These calculated values have been blurred a little, so none is exact

With approximate r2SCAN, we obtain for Hf_Al bound to a nearest-neighbour Al vacancy in charge state -2 in AlN (P63mc) (wurtzite) an energy barrier for diffusion (excluding formation) (in all three dimensions) of 2.72 eV.
With approximate HSE06, we obtain for migration of interstitial magnesium in YF3 (Pnma) (orthorhombic, charge +2) a migration barrier (along [0 1 0]) of 2.27 eV.
With approximate r2SCAN, we obtain for F atom at an interstitial site in charge state -1 in ZrO2 (tetragonal) (remark: With this defect the whole of the smaller supercell can distort from the tetragonal structure, and fall in r2SCAN by 0.4 eV) a kinetic barrier to long-range diffusion (in all three dimensions) of 1.51 eV.
With approximate r2SCAN, we obtain for La on Y moving with a neighbouring V_Y in charge state -3 in bixbyite Y2O3 a migration barrier (in all three dimensions) of 2.78 eV.